Output of a DFT surrogate (not calculations).

ML-r2SCAN run on AuLuW2O8 in P2/c finished: formation enthalpy = -2.33 eV per atom